Machine-learning estimates, not calculations

The Fe_Hf-W_Hf pair in polar orthorhombic HfO2 was studied in ML-predicted HSE06 (remark: shallow levels aren't counted), where its (+1/0) level measured from the valence band maximum equals 2.95 eV.
Within ML-estimated HSE06, the Cr-on-Ge substitution and the C_Ge substitutional defect on neighbouring sites in diamond-cubic Ge [Fd-3m] is found to have a fixed-charge binding energy (q = 0) of 0.29 eV.
Within ML-HSE06, the As_O substitutional defect paired with B substituting for Sc at nearest-neighbour distance in cubic Sc2O3 [Ia-3] (remark: shallow levels aren't counted) is found to have a +3/+1 level, VBM-referenced of 2.48 eV.
A nearest-neighbor pair of interstitial Li and a Se_O substitution in α-Al2O3 was studied in ML-estimated HSE06 (remark: shallow levels aren't counted), where its transition level for +2/+1 relative to the VBM equals 1.51 eV.
As on O's site next to Sc on Zr's site in monoclinic ZrO2 [P21/c] was studied in ML-estimated HSE06, where its pair binding energy (As_O(+3) + Sc_Zr(-1) → As_O–Sc_Zr(+2)) equals 1.28 eV.
Be substituting for Al as a nearest neighbour of the Cd_Al substitutional defect in wurtzite AlN was studied in estimated HSE06, where its binding energy, neutral complex from neutral partners equals 0.31 eV.
A complex of Ag replacing a C atom and substitutional Pd on the Si sublattice in 4H-SiC [P63mc] was studied in estimated HSE06, where its binding energy of the neutral pair equals 2.06 eV.
Within estimated HSE06, Nb on Si's site next to Zn on Si's site in diamond cubic Si [Fd-3m] is found to have a fixed-charge binding energy (q = 0) of 1.21 eV.
Within ML-predicted HSE06, Na at a site normally held by Ga with one Nb atom in place of a host Ga atom as its nearest neighbour in wurtzite GaN is found to have a binding energy (positive if they attract) (Na_Ga(-1) + Nb_Ga(+2) → Na_Ga–Nb_Ga(+1)) of 1.46 eV.
Within estimated HSE06, the Fe_Hf substitutional defect paired with Ga at a site normally held by Hf at nearest-neighbour distance in Hf0.5Zr0.5O2 in hafnia's polar orthorhombic form, with Hf and Zr in alternate (001) planes is found to have a defect-pair binding energy for Fe_Hf(0) + Ga_Hf(0) → Fe_Hf–Ga_Hf(0) of 0.47 eV.
Within ML-HSE06, the 1NN complex of a single Y atom replacing Si with a single K interstitial in α-quartz SiO2 [P3221] is found to have a pair binding energy (Y_Si(+1) + K_i(+1) → Y_Si–K_i(+2)) of 0.33 eV.
Se at a site normally held by As adjacent to the Nb-on-Ga substitution in zinc-blende GaAs was studied in ML-HSE06, where its reaction energy gain for Nb_Ga(0) + Se_As(+1) → Nb_Ga–Se_As(+1) equals 0.34 eV.
F on O moving with a neighbouring V_O in the +1 charge state in TiO2 (rutile) was studied in surrogate r2SCAN, where its migration barrier equals 1.71 eV.
The C_O-Cd_Ga pair in monoclinic Ga2O3 was studied in ML-HSE06, where its pair binding energy for a Fermi level at the host's own trapped hole's level equals 3.46 eV.
The 1NN complex of N at a site normally held by O with the W-on-Si substitution in hafnon, HfSiO4 was studied in estimated HSE06 (remark: shallow levels aren't counted), where its 0/-1 charge-state transition energy above the VBM equals 5.13 eV.
Within ML-predicted HSE06, Br_O with a neighbouring V_O in charge state +3 in In2O3 [Ia-3] (bixbyite) is found to have a hopping barrier for long-range diffusion of 2.09 eV.